Surrogate-model predictions

Task: estimate the surrogate HSE06 result for a nearest-neighbor pair of F at a C site and B on the C site in 4H-SiC.
Answer: binding energy for all-neutral constituents 3.26 eV

Task: estimate the estimated HSE06 result for an aluminum atom occupying a germanium site paired with substitutional iron on the germanium sublattice in quartz-type GeO2.
Answer: pair binding energy for a Fermi level at mid-gap 0.26 eV

Q: What does estimated HSE06 give for a nearest-neighbor pair of an extra, interstitial lithium atom and phosphorus replacing a germanium atom in germanium?
A: The charge-neutral pair binding energy is 0.02 eV.

Task: estimate the ML-HSE06 result for the nearest-neighbour pair of the Lu_Hf substitutional defect and the N_i defect in m-HfO2.
Answer: binding energy of the pair in charge state -4 -0.39 eV

Q: What does ML-estimated HSE06 give for the Mg_Ti-Fe_i pair in rutile (TiO2)?
A: The binding energy (positive if they attract) (Mg_Ti(-1) + Fe_i(+3) → Mg_Ti–Fe_i(+2)) is 0.72 eV.

Task: estimate the ML-estimated HSE06 result for the Mn_Ga-P_N pair in alpha-GaN.
Answer: binding energy for all-neutral constituents 0.64 eV

Task: estimate the surrogate HSE06 result for the As_Ga-H_i pair in β-Ga2O3.
Answer: binding energy (positive if they attract) (As_Ga(+2) + H_i(+1) → As_Ga–H_i(+3)) -0.62 eV

Q: What does ML-estimated HSE06 give for substitutional Se on the O site as a nearest neighbour of the Hf-on-Al substitution in α-Al2O3?
A: The binding energy (positive if they attract) (Hf_Al(0) + Se_O(0) → Hf_Al–Se_O(0)) is 0.43 eV.

Q: What does ML-predicted HSE06 give for Fe substituting for Zn paired with N replacing an O atom in InGaZnO4 (P2/m) (an ordered alloy)?
A: The energy lowering upon pairing, Fe_Zn(+1) + N_O(0) → Fe_Zn–N_O(+1) is 0.22 eV.

Q: What does ML-estimated HSE06 give for a single Al atom replacing B as a nearest neighbour of the Li-on-B substitution in cubic BAs (F-43m)?
A: The fixed-charge binding energy for Al_B(0) + Li_B(0) → Al_B–Li_B(0) is 0.22 eV.

Task: estimate the ML-estimated HSE06 result for the B_Y-W_Y pair in cubic Y2O3 (Ia-3).
Answer: charge-conserving binding energy for B_Y(0) + W_Y(0) → B_Y–W_Y(0) 0.82 eV

Q: What does surrogate HSE06 give for a nearest-neighbor pair of a Cr_i interstitial and interstitial chromium in cubic In2O3?
A: The stabilization energy of the pair in Cr_i(+1) + Cr_i(+2) → Cr_i–Cr_i(+3) is -0.14 eV.

Q: What does ML-HSE06 give for Zr at a site normally held by In immediately neighbouring a single Ag atom replacing In in CuAu-I ordered InGaAs2 (P-4m2) (an ordered alloy)?
A: The binding energy of the 0 complex is 0.32 eV.

Task: estimate the ML-HSE06 result for Ga on P's site next to O on P's site in zinc-blende GaP.
Answer: energy released by the reaction Ga_P(+1) + O_P(+1) → Ga_P–O_P(+2) 0.08 eV

Task: estimate the ML-estimated HSE06 result for a nearest-neighbor pair of substitutional P on the Si sublattice and substitutional Ge on the Si sublattice in diamond cubic Si (Fd-3m).
Answer: neutral binding energy -0.01 eV

Task: estimate the surrogate HSE06 result for Mn at an interstitial site adjacent to Zr at a site normally held by Si in β-Si3N4 (P63/m).
Answer: energy lowering upon pairing, Zr_Si(-2) + Mn_i(-1) → Zr_Si–Mn_i(-3) 0.37 eV

Task: estimate the estimated HSE06 result for the B_In-Ni_i complex in zinc-blende InP (F-43m).
Answer: binding energy (attraction positive) for B_In(0) + Ni_i(+2) → B_In–Ni_i(+2) 0.29 eV

Task: estimate the ML-predicted HSE06 result for Y occupying one Si site and Mg at a site normally held by Si side by side in low quartz (SiO2).
Answer: binding energy at E_F = the valence band's top 1.75 eV

Task: estimate the estimated HSE06 result for substitutional P on the B site adjacent to Mg on the B sublattice in c-BN.
Answer: binding energy evaluated at the conduction band's bottom 0.64 eV

Task: estimate the ML-estimated HSE06 result for interstitial H next to interstitial La in A-type La2O3.
Answer: fixed-charge binding energy (q = +4) -0.19 eV

Task: estimate the ML-predicted HSE06 result for La at a site normally held by Be and Cu at an interstitial site side by side in wurtzite BeO.
Answer: association energy for La_Be(-1) + Cu_i(-2) → La_Be–Cu_i(-3) 1.25 eV

Q: What does surrogate HSE06 give for a complex of substitutional sodium on the hafnium sublattice and a V_O vacancy in HfZrO4 (Pc) (an ordered alloy)?
A: The neutral binding energy is 6.55 eV.

Task: estimate the ML-HSE06 result for the N_O-Cl_i pair in monoclinic ZrO2.
Answer: binding energy for N_O(+1) + Cl_i(+1) → N_O–Cl_i(+2) 1.2 eV

Q: What does ML-predicted HSE06 give for the K_i-N_i pair in wurtzite AlN?
A: The binding energy with the Fermi level at the valence band's top is -1.04 eV.

Q: What does ML-estimated HSE06 give for a single Mg atom replacing Zn as a nearest neighbour of substitutional Mg on the Zn site in zinc-blende ZnSe?
A: The binding energy (positive if they attract) (Fermi level at the valence band's top) is 0.06 eV.